Formula; Space group; Functional; Interband contribution to ε_2 at 2 eV
AuAlGa; F-43m; ML-DFT-r2SCAN; 5.07
Ba₂Ir₂Ag₂B; C2/m; ML-DFT-r2SCAN; 11.6
Ca₃Mg₂Cu₂PdPt₅; Imm2; ML-DFT-r2SCAN; 16.9
Cr₃Nb₂In; C2/m; ML-DFT-r2SCAN; 26.7